Learned estimates of DFT results for real and hypothetical materials (not first-principles results).

F8HK3Sn (C2/c) by ML-DFT-HSE06 → predicted bandgap energy 7.75 eV
Gd2H2RbS2(01-15) surface (R-3m) by ML-DFT-r2SCAN → electron work function 2.42 eV